{"compound": "triclinic P9H11Te3N", "space_group": "P1, #1", "method": "ML-hybrid DFT (HSE06)", "estimated band gap [eV]": 1.12}
{"compound": "triclinic Co8O13Ba3", "space_group": "P1, #1", "method": "ML-hybrid DFT (HSE06)", "estimated band gap [eV]": 1.99}
{"compound": "NaSm3SiS7", "space_group": "P63", "method": "ML-hybrid DFT (HSE06)", "remark": "4f levels left out", "estimated band gap [eV]": 2.97}
{"compound": "tetragonal HgGaBTe4", "space_group": "I-4, #82", "method": "ML-HSE06+D3", "estimated band gap [eV]": 1.66}
{"compound": "monoclinic CsAuPSe2S", "space_group": "Cc, #9", "method": "ML-G0W0 with spin-orbit coupling", "estimated band gap [eV]": 2.79}
{"compound": "trigonal TiVAt6", "space_group": "P-31m, #162", "method": "ML-hybrid DFT (HSE06)", "estimated band gap [eV]": 1.54}
{"compound": "tetragonal Y2PtO4", "space_group": "P4/ncc, #130", "method": "ML-hybrid DFT (HSE06)", "estimated band gap [eV]": 2.84}
{"compound": "tetragonal Sr2HgS3", "space_group": "I4/mmm, #139", "method": "ML-hybrid DFT (HSE06)", "estimated band gap [eV]": 0.87}
{"compound": "C12H12N2O2", "space_group": "P21/c", "method": "ML-hybrid DFT (HSE06)", "estimated band gap [eV]": 3.76}
{"compound": "tetragonal Ba2Pd4CN7", "space_group": "I4_1/a, #88", "method": "ML-hybrid DFT (HSE06)", "estimated band gap [eV]": 0.00}
{"compound": "Cs5Rb5Y9Tl9", "space_group": "P-62m", "method": "ML-hybrid DFT (HSE06)", "estimated band gap [eV]": 0.00}
{"compound": "triclinic Tl3K4Mg8Ga8(NO)F48·H2O", "space_group": "P1, #1", "method": "ML-hybrid DFT (HSE06)", "estimated band gap [eV]": 3.54}
{"compound": "monoclinic CsKLiH3", "space_group": "P2_1/m, #11", "method": "ML-hybrid DFT (HSE06)", "estimated band gap [eV]": 3.99}
{"compound": "tetragonal Na2CaGeTe4", "space_group": "I-42m, #121", "method": "ML-hybrid DFT (HSE06)", "estimated band gap [eV]": 0.99}
{"compound": "trigonal YZrSbO6", "space_group": "P-31c, #163", "method": "ML-hybrid DFT (HSE06)", "estimated band gap [eV]": 5.33}
{"compound": "rhombohedral MgZrF6 (magnesium fluorozirconate)", "space_group": "R-3, #148", "method": "ML-GW (G₀W₀@r2SCAN)", "estimated band gap [eV]": 11.26}